Output of a DFT surrogate for materials that may not exist

Crystal	Theory	Remark	W_sep [J/m2]
bilayer Mg3Te4	ML-r²SCAN+rVV10	this method failed a lab check	0.29
bilayer AlS	ML-r²SCAN+rVV10	this method failed a lab check	0.23
Nb₃IrS₈ in bilayer form	ML-r²SCAN+rVV10	this method failed a lab check	0.35
ThSe₂Br₂ in bilayer form	ML-r²SCAN+rVV10	this method failed a lab check	0.22
CoSbSe₃ in bilayer form	ML-r²SCAN+rVV10	this method failed a lab check	0.40
TiSe₂ in bilayer form	ML-r²SCAN+rVV10	this method failed a lab check	0.33
ZrSSe in bilayer form	ML-r²SCAN+rVV10	this method failed a lab check	0.28
bilayer KC2F3O3	ML-r²SCAN+rVV10	this method failed a lab check	0.17